Surrogate-model predictions

a Hf2Ge (101)/Ti (0001) stack was studied in ML-estimated r2SCAN+rVV10, where its work of separation (WoS) equals 3.8 J m-2.

Fm-3m PbSe(111) on R-3m RbLuO2(10-14) was studied in ML-estimated r2SCAN+rVV10, where its work of separation (WoS) equals 0.6 J m-2.

Within ML-estimated r2SCAN+rVV10, a Li2O (111)/NdRhO3 (011) stack is found to have a work of separation (WoS) of 1.4 J m-2.

Within ML-estimated r2SCAN+rVV10, a ScAl3 (100)/GaO2H (100) stack (remark: this method failed a lab check: work of separation) is found to have a work of separation (WoS) of 1.6 J m-2.